A fitted model's guesses for materials that may not exist (not calculations):

* tungsten mononitride (0001)/silicon carbide (110) [F-43m] interface: ML-r2SCAN+rVV10 with HSE06 band edges (remark: this method failed a lab check) electron barrier 0.45 eV
* Cu<sub>6</sub>Sn<sub>5</sub>(001)/antimony trisulfide (100) interface: ML-r2SCAN+rVV10 with HSE06 band edges (remark: this method failed a lab check) electron barrier 0.47 eV
* Fm-3m TiN(100) on Cmc21 Sr2Nb2O7(010): ML-r2SCAN+rVV10 with HSE06 band edges (remark: this method failed a lab check) electron barrier -0.07 eV
* tungsten ditelluride (001)/cubic carbon(100) interface, coincidence cell 2: ML-r2SCAN+rVV10 with HSE06 band edges (remark: this method failed a lab check) electron barrier 3.82 eV
* TaRu(110)/sodium bismuthate (0001) interface: ML-r2SCAN+rVV10 with HSE06 band edges (remark: this method failed a lab check) electron barrier -0.68 eV
* BaAg<sub>5</sub>(0001)/CaMg<sub>2</sub>As<sub>2</sub>(0001) interface: ML-r2SCAN+rVV10 with HSE06 band edges (remark: this method failed a lab check) electron barrier 1.02 eV
* gold(100)/KErS<sub>2</sub>(0001) interface: ML-r2SCAN+rVV10 with HSE06 band edges (remark: this method failed a lab check; 4f levels left out) electron barrier 2.97 eV
* terbium monotelluride (100)/NdCuS<sub>2</sub>(011) interface: ML-r2SCAN+rVV10 with HSE06 band edges (remark: this method failed a lab check; 4f levels left out) electron barrier 0.24 eV
* tungsten disilicide (101)/lead selenide (100) interface: ML-r2SCAN+rVV10 with HSE06 band edges (remark: this method failed a lab check) electron barrier -0.17 eV
* Im-3m Nb(110) on F-43m CuI(111)B, fit 3: ML-r2SCAN+rVV10 with HSE06 band edges (remark: this method failed a lab check) electron barrier 1.61 eV
* iron(100)/sodium octafluoroprotactinate(V) (001) interface: ML-r2SCAN+rVV10 with HSE06 band edges (remark: this method failed a lab check) electron barrier 0.77 eV
* FeCo(110)/Ca<sub>2</sub>PI(10-11) interface: ML-r2SCAN+rVV10 with HSE06 band edges (remark: this method failed a lab check) electron barrier 0.91 eV